- Si₀.₇₂Ti₀.₂₂B₀.₀₆O₁.₂₂N₀.₅ glass: ML-r²SCAN with HSE06's shift (remark: a learned potential made the glass; this method failed a lab check) predicted Tauc gap 3.71 eV
- Al₂O₃-Y₂O₃-ZrO₂ glass (molar ratio 48.7:25.2:26.1): ML-r²SCAN with HSE06's shift (remark: a learned potential made the glass; this method failed a lab check) predicted Tauc gap 5.63 eV
- amorphous Ta69Mo31 oxynitride with 74% N: ML-r²SCAN with HSE06's shift (remark: a learned potential made the glass; this method failed a lab check) predicted Tauc gap 2.89 eV
- Al₀.₇₇Ta₀.₁₈Y₀.₀₅O₀.₂₈N₀.₉₃ glass: ML-r²SCAN with HSE06's shift (remark: a learned potential made the glass; this method failed a lab check) predicted Tauc gap 3.54 eV
- In₂O₃-WO₃-SnO₂-Ga₂O₃ glass (molar ratio 43.6:31.6:18:6.8): ML-r²SCAN with HSE06's shift (remark: a learned potential made the glass; this method failed a lab check) predicted Tauc gap 3.36 eV
- Al₀.₇₅La₀.₂₁B₀.₀₄O₀.₇₇N₀.₄₉ glass: ML-r²SCAN with HSE06's shift (remark: a learned potential made the glass; this method failed a lab check) predicted Tauc gap 4.36 eV
- Nb₂O₅-HfO₂ glass (molar ratio 81.8:18.2): ML-r²SCAN with HSE06's shift (remark: a learned potential made the glass; this method failed a lab check) predicted Tauc gap 4.17 eV
- HfO₂-Nb₂O₅-TiO₂ glass (molar ratio 61.5:28.2:10.3): ML-r²SCAN with HSE06's shift (remark: a learned potential made the glass; this method failed a lab check) predicted Tauc gap 4.26 eV
- amorphous Zr53Al29Ta18 oxide: ML-r²SCAN with HSE06's shift (remark: a learned potential made the glass; this method failed a lab check) predicted Tauc gap 5.01 eV
- amorphous Ge24Sb20Si19Se37: ML-r²SCAN with HSE06's shift (remark: a learned potential made the glass; this method failed a lab check) predicted Tauc gap 0.79 eV
- amorphous Y60Ti28Zr8Al4 oxide: ML-r²SCAN with HSE06's shift (remark: a learned potential made the glass; this method failed a lab check) predicted Tauc gap 4.56 eV
- Al₂O₃-SiO₂-Na₂O glass (molar ratio 46.2:46.2:7.7): ML-r²SCAN with HSE06's shift (remark: a learned potential made the glass; this method failed a lab check) predicted Tauc gap 5.92 eV
- amorphous Co51Al36B13 oxynitride with 8% N: ML-r²SCAN with HSE06's shift (remark: a learned potential made the glass; this method failed a lab check) predicted Tauc gap 4.18 eV
- TiO₂-Ga₂O₃-Nb₂O₅ glass (molar ratio 63:19.9:17.1): ML-r²SCAN with HSE06's shift (remark: a learned potential made the glass; this method failed a lab check) predicted Tauc gap 4.17 eV
- La₂O₃-SiO₂-TiO₂ glass (molar ratio 33.3:38.7:28): ML-r²SCAN with HSE06's shift (remark: a learned potential made the glass; this method failed a lab check) predicted Tauc gap 4.72 eV
- amorphous Ni68Fe24Y8 oxide: ML-r²SCAN with HSE06's shift (remark: a learned potential made the glass; this method failed a lab check) predicted Tauc gap 3.87 eV